Neural-network predictions (not simulated directly):

I4̄2m Cu₂CdSiTe₄(110)/I4̄2d CuAlSe₂(101) heterojunction by ML-r²SCAN+rVV10 with HSE06 band edges -> valence offset (film less substrate) 0.51 eV